Approximate values: calculated results with some random noise added.

Within approximate DFT-r2SCAN, the change in ΔE_v and ΔE_c (Si₀.₅Ge₀.₅ − Si) for an interfacial Pb_Ge or Pb_Si defect in the Si₀.₅Ge₀.₅/Si(110) heterostructure (0.6·10¹⁴ at./cm²) (remark: the alloy is an ordered stand-in) comes to about 0.0 eV.
In the case of B replacing Al, Ga or In at the interface of In₀.₅Al₀.₅As grown on (001) In₀.₅Ga₀.₅As (1.44·10¹⁴ at./cm²), the E_seg (relative to bulk In₀.₅Ga₀.₅As) from approximate DFT-r2SCAN is 0.03 eV.
With approximate r2SCAN+rVV10 with HSE06 band edges, the VBO (PdSe₂ − MoSSe) for MoSSe on PdSe2 (remark: this method failed a lab check: barrier for holes) is about -0.50 eV.
The approximate DFT-HSE06 prediction for the binding energy of the complex (neutral pair from neutral constituents, energy released on pairing) of the (As_Si + B_Ge) complex in zinc blende GeSi (ordered mixed crystal) is 0.98 eV.
Result for the (N_O + Hᵢ) complex in cubic scandium oxide, approximate DFT-r2SCAN level, transition level (3+/0) above E_v: 0.9 eV.
We consider the Ca–vacancy pair moving on the Zn sublattice in zinc blende ZnTe (2- charge state), for which the approximate DFT-HSE06 migration barrier in all three dimensions is about 1.6 eV.
In the case of the cubic KCl (100)/tetragonal ZnP₂ (001) interface, the CBO (KCl − ZnP₂) from approximate r2SCAN+rVV10 with HSE06 band edges is 1.29 eV.
In the case of the (Ga_Al + Hᵢ) complex in sapphire (alumina) (remark: some electrons of Ga_Al–H_i(-2) may be the host's own; Ga_Al–H_i(-3) has rearranged away from the named sites; some electrons of Ga_Al–H_i(-3) may be the host's own), the triple acceptor level (2-/3-) above E_v from approximate DFT-r2SCAN is about 7.37 eV.
Approximate DFT-r2SCAN predicts the energy change on moving the impurity from the main interface site to a substitutional site in the silicon interior for nitrogen occupying Ge or Si lattice sites at the interface of germanium on (110)-oriented silicon (1.59·10¹⁴ at./cm²) (remark: another sort of site lies lower) to be 0.17 eV.
